Machine-learning estimates, not calculations

- TaVO5(100) grown on SnO2(101): surrogate r²SCAN+rVV10 work of separation 0.49 J/m2
- P63/mcm Sc5Si3(0001) on F-43m GaAs(111)B: surrogate r²SCAN+rVV10 (remark: this method failed a lab check: work of separation) work of separation 2.49 J/m2
- Pt(111) grown on Sr3BiN(110): surrogate r²SCAN+rVV10 (remark: this method failed a lab check: work of separation) work of separation 1.71 J/m2
- CoSi(110) grown on Ni3Ge(110): surrogate r²SCAN+rVV10 work of separation 4.52 J/m2
- Fm-3m Cs2GeF6(111) on F-43m BP(111)B: surrogate r²SCAN+rVV10 work of separation 0.22 J/m2
- rhombohedral Al2O3(0001) grown on SrF2(111): surrogate r²SCAN+rVV10 work of separation 1.07 J/m2
- Y4C5(100) grown on cubic ZrO2(111): surrogate r²SCAN+rVV10 (remark: this method failed a lab check: work of separation) work of separation 1.52 J/m2
- Ag(100) grown on monoclinic BiVO4(110): surrogate r²SCAN+rVV10 (remark: this method failed a lab check: work of separation) work of separation 0.74 J/m2
- TiSi2(010) (Fddd) grown on cubic CdS(111)A: surrogate r²SCAN+rVV10 (remark: this method failed a lab check: work of separation) work of separation 1.2 J/m2
- Fm-3m Co(111) on P63mc ZnS(10-10) [4H polytype]: surrogate r²SCAN+rVV10 (remark: this method failed a lab check: work of separation) work of separation 1.43 J/m2
- V3Ge(111) grown on GaSe(0001) (P6_3/mmc): surrogate r²SCAN+rVV10 (remark: this method failed a lab check: work of separation) work of separation 1.87 J/m2
- Pm-3m FeRh(110) on P63/mmc Mg(10-11): surrogate r²SCAN+rVV10 work of separation 2.48 J/m2
- Pd2B(010) grown on 1T'-MoTe2(001): surrogate r²SCAN+rVV10 work of separation 1.08 J/m2
- Hf(10-10) grown on ThSiO4(110): surrogate r²SCAN+rVV10 (remark: this method failed a lab check: work of separation) work of separation 2.03 J/m2
- PdAs2(111) grown on InAs(111)A: surrogate r²SCAN+rVV10 (remark: this method failed a lab check: work of separation) work of separation 1.62 J/m2
- P63/mmc Ho(10-10) on P-31m Ta2N(11-2-1): surrogate r²SCAN+rVV10 work of separation 3.42 J/m2
- cubic HfO2(111) grown on K2UO4(001): surrogate r²SCAN+rVV10 work of separation 0.43 J/m2
- Ca(100) grown on MgSe(100): surrogate r²SCAN+rVV10 (remark: this method failed a lab check: work of separation) work of separation 0.96 J/m2
- Fm-3m SrO(100) on Pnma SrHfO3(010): surrogate r²SCAN+rVV10 work of separation 1.2 J/m2
- Na2Te(111) grown on PbSe(110): surrogate r²SCAN+rVV10 work of separation 0.4 J/m2
- Rh(111) grown on CuBr(110): surrogate r²SCAN+rVV10 (remark: this method failed a lab check: work of separation) work of separation 1.35 J/m2
- CaBr2(010) grown on BaMg2P2(10-11): surrogate r²SCAN+rVV10 work of separation 0.33 J/m2
- fcc Co(100) grown on SrTiO3(100): surrogate r²SCAN+rVV10 (remark: this method failed a lab check: work of separation) work of separation 2 J/m2
- Ba3SnO(110) grown on Pt3Si(10-1): surrogate r²SCAN+rVV10 work of separation 2.24 J/m2
- Fm-3m ThSe(100) on P63/mmc CrSb(10-10): surrogate r²SCAN+rVV10 work of separation 1.43 J/m2
- FeNi3(100) grown on TiB2(0001): surrogate r²SCAN+rVV10 work of separation 5.9 J/m2
- Pt2B(0001) grown on NiSi3P4(102): surrogate r²SCAN+rVV10 (remark: this method failed a lab check: work of separation) work of separation 2.88 J/m2
- I4/m Zr5Te4(110) on Fm-3m Ir(110): surrogate r²SCAN+rVV10 work of separation 3.02 J/m2
- Lu(0001) grown on PrH2(111): surrogate r²SCAN+rVV10 work of separation 1.81 J/m2
- Ta4N5(001) grown on Lu2Ti2O7(100): surrogate r²SCAN+rVV10 (remark: this method failed a lab check: work of separation) work of separation 1.95 J/m2
- Pm-3m Ni3Si(110) on Pnma Ni2Si(100): surrogate r²SCAN+rVV10 work of separation 4.95 J/m2
- Immm V3B4(001) on F-43m ZnS(110): surrogate r²SCAN+rVV10 (remark: this method failed a lab check: work of separation) work of separation 1.85 J/m2